AlZnKF6(101) (space group No. 62), from the bulk band edges | ML-HSE06 | ionization potential: 9.29 eV
FeCaF3PO3·F2O (space group No. 4) | ML-r2SCAN+rVV10 | electron effective mass: 29 m_e
MgSiN2(100) (space group No. 33), from the bulk band edges | ML-r²SCAN | ionization potential: 5.66 eV
ZnSr2SiS5 (space group No. 62), missing Sr atom (VSr) | ML-r2SCAN+rVV10 with HSE06 band edges (remark: further charges may be stable) | transition level above valence band (0/-1): 0.90 eV
GaCoIr (space group No. 166) | ML-r²SCAN | estimated band gap: 0.00 eV
amorphous (ZnO)0.47(SiO2)0.34(WO3)0.14(GeO2)0.05 | ML-r²SCAN (remark: a learned potential made the glass) | static dielectric constant: 8.4
RbScSe2(10-14) (R-3m) covered by AuZn(100) | ML-r2SCAN+rVV10 with HSE06 band edges (remark: this method failed a lab check) | electron barrier: 0.64 eV
Ir2Sc4O9 (space group No. 150) | ML-r²SCAN (remark: without LO-TO splitting) | highest zone-center phonon: 695 cm-1
PtRuTa2Si2 (space group No. 122), Si-site Be (BeSi) | ML-r2SCAN with HSE06 band edges (remark: further charges may be stable) | transition level above valence band (0/-1): 0.19 eV
GaRhY(101) (space group No. 115) | ML-r²SCAN | surface energy: 1.25 J/m2
ZrK2O3(13-3) (space group No. 15) | ML-r²SCAN | ionization potential: 4.19 eV
YAl0.5Sc0.5O3/LaGa0.25Sc0.75O3 heterojunction grown on CaZrO3(001) | an ML model of a dielectric-dependent hybrid + SOC (remark: this method failed a lab check) | electron barrier from the first layer into the second: -0.14 eV